Estimated by a model fitted to DFT

monoclinic ZrO2, tungsten–beryllium complex (W_Zr–Be_Zr) | ML-predicted DFT-HSE06 (remark: shallow levels aren't counted) | (+3/+2) defect level above the top of the valence band 0.44 eV
h-BN [P63/mmc, no. 194], cobalt–gallium complex (Co_i–Ga_B) | ML-DFT-HSE06 | E_bind for neutral pair from neutral constituents (> 0 is attractive) 1.96 eV